Compound  Symmetry  Theory  Electronic dielectric constant
rhombohedral AgH6SeO6F  R3, rhombohedral  ML-DFT-HSE06  2.44